Ca5RhAu4 (P2/m) / ML-LDA / bulk modulus B 65 GPa